Neural-network predictions.

formula  space group  case  functional  migration energy ΔE_m [eV]
LiAgVO4  Imma  V migration by the vacancy mechanism, charge: 2, path: the easiest  ML-HSE06 on a learned potential's paths  1.65
TiO(CO3)  Pnma  Ti migration by the vacancy mechanism, charge: 1, path: the easiest  ML-HSE06 on a learned potential's paths  1.93
MnB  #62  diffusion of interstitial B, path: the easiest  ML-r2SCAN on a learned potential's paths  1.48
AlVO4  #141  migration of the Al vacancy, ion charge: 3, path: the easiest  ML-r2SCAN on a learned potential's paths  1.80